| formula | space group | method | energy separation ΔE to the next valence band [eV] |
|---|---|---|---|
| AlLaO2Se | #63 | ML-DFT-r2SCAN | 0.034 |
| ordered LuOBr0.5I0.5 | #25 | ML-r²SCAN+rVV10 | 0.221 |